Rough figures, taken from calculations and perturbed at random.

Approximate r2SCAN+rVV10 with HSE06 band edges valence band offset (bottom layer relative to the top layer) for a MoO3/PtO2 van der Waals heterostructure (remark: this method failed a lab check: barrier for holes): about 1.22 eV.
In approximate r²SCAN, the maximum E_saddle among steps that move the dopant associated with V_Al-mediated In_Al diffusion in zinc blende aluminum arsenide (F-43m, no. 216, triply negative) is about 1.7 eV.
Approximate r2SCAN+rVV10 with HSE06 band edges | a SnS2/BiI3 van der Waals heterostructure | conduction band offset (top layer relative to the bottom layer) | -0.4 eV
In this work, the maximum E_saddle among steps that move the dopant for V_S-mediated Se_S diffusion in bulk 2H-tungsten disulfide (P6_3/mmc, no. 194, net charge 0) (remark: At the highest saddle the closed shell isn't the lowest electronic state; If the spin changes on the way, to 2 unpaired electrons, the barrier in r2SCAN could be as low as 3.18 eV; If the spin changes on the way, to 2 unpaired electrons, the barrier in HSE06 could be as low as 3.23 eV) at the approximate r²SCAN level is about 2.9 eV.
Result for Tl in place of Ge or Si at the interface of Ge on Si0.25Ge0.75(001) (1.59×10¹⁴ per cm²) (remark: the alloy is an ordered stand-in), approximate r²SCAN level, substitutional impurity energy in the second atomic plane of germanium, referenced to the principal interface site: 0.1 eV.
Within approximate HSE06, the Em along [0 0 1] for V_Ti-mediated Ge_Ti diffusion in rutile titanium dioxide (P4_2/mnm, no. 136, net charge -4) comes to about 1.85 eV.
For the E_mig within the (0 0 1) plane for Sn migration by the interstitial mechanism in ZnO (P63mc, wurtzite, charge +4) (remark: r2SCAN's barrier changed by +0.32 eV from the smaller supercell to the larger, so it may not be converged in the cell's size; In r2SCAN another form that isn't compact lies up to 0.3 eV below the one that the barrier counts from), the approximate HSE06 value is 2.47 eV.
Within approximate r²SCAN, the grain boundary segregation free energy for aluminum containing dissolved nickel at 500 kelvin comes to -0.8 eV.
For a system consisting of the (C_O + Sr_Hf) complex in monoclinic ordered Hf0.5Zr0.5O2 (Pc, no. 7, modeled as an ordered alloy) (remark: C_O–Sr_Hf(+4) may not be converged; the host may rearrange around C_O–Sr_Hf(+2)), the approximate PBE0 charge-state transition level (+2/+4) referenced to the VBM is 3.0 eV.
What does approximate r²SCAN give for the ΔE relative to the closest pair (lowest found, q = +2, d = 4.9 Å) of the (Sn_Ga + Sn_In) complex in monoclinic IGZO (P2/m, no. 10, modeled as an ordered alloy)? -0.34 eV.
